Machine-learning estimates, not calculations

Q: What does ML-predicted HSE06 give for Sc on Hf's site next to interstitial Ni in HfO2 [Pca21] (remark: shallow levels aren't counted)?
A: The 0/-1 charge-state transition energy above the VBM is 3.49 eV.

Q: What does estimated HSE06 give for Y substituting C and migrating via a C vacancy with charge -1 in SiC [F-43m] (3C)?
A: The rate-limiting migration barrier is 5.09 eV.

Task: estimate the ML-HSE06 result for a complex of substitutional aluminum on the carbon sublattice and an extra, interstitial oxygen atom in diamond (remark: shallow levels aren't counted).
Answer: transition level above valence band (0/-1) 2.04 eV

Q: What does ML-predicted HSE06 give for Ga at a site normally held by Zr adjacent to S at a site normally held by O in monoclinic ZrO2?
A: The fixed-charge binding energy (q = -1) is 1.25 eV.

Q: What does ML-predicted HSE06 give for substitutional As on the Al site adjacent to Mn occupying one Al site in wurtzite AlN (remark: shallow levels aren't counted)?
A: The 0/-1 thermodynamic level (from VBM) is 3.69 eV.

Q: What does ML-HSE06 give for substitutional Cd on the Al sublattice beside a C_Al substitution in α-Al2O3 (remark: shallow levels aren't counted)?
A: The transition level above valence band (+1/0) is 1.09 eV.

Task: estimate the estimated HSE06 result for a complex of Re in place of one Zr atom and Si at a Hf site in HfZrO4 [Pc] (an ordered alloy).
Answer: binding energy (positive if they attract) (Re_Zr(-2) + Si_Hf(-2) → Re_Zr–Si_Hf(-4)) -0.23 eV

Task: estimate the surrogate HSE06 result for the Ag_Si-Te_Si pair in diamond cubic Si [Fd-3m].
Answer: binding energy (positive if they attract) (between neutral defects) 2.28 eV

Task: estimate the estimated HSE06 result for the nearest-neighbour pair of Sr on the Ga sublattice and substitutional Fe on the Ga site in wurtzite GaN (remark: shallow levels aren't counted).
Answer: transition level above valence band (+1/0) 0.23 eV